Compound	Symmetry	Theory	Electron effective mass m* [m₀]
Rb7Ba2SnAs5	Pnma	ML-r²SCAN+rVV10	0.31
BaZr(BO3)2	R-3c	ML-r2SCAN	1.66
C13H18FNO2	P-1	ML-r²SCAN+rVV10	7.5
KAlSnF6	Imma	ML-r²SCAN+U	1.23
Tl4TeBr2	I-42d	ML-r²SCAN+rVV10	0.39
C12H17B3O3	P4/nmm	ML-r²SCAN+rVV10	5.1
K2VBrClF4	Fmmm	ML-r²SCAN+U	13.9
Y2Te3	Pnma	ML-r²SCAN+rVV10	0.43
Rb2AuH3	C2/c	ML-r2SCAN	0.54
Rb3LiTeO4	C2/c	ML-r2SCAN	2.06
RbTl2LaCl6	R3	ML-r²SCAN+rVV10	18.2
K3Tl3CaBr8	R3	ML-r²SCAN+rVV10	0.84